Neural-network predictions for materials that may not exist

We ran ML-r2SCAN+rVV10 on ordered Sb2Se1.5Te1.5 (210) (Pmc2_1) (from the bulk band edges) and found that its IP is 5.13 eV.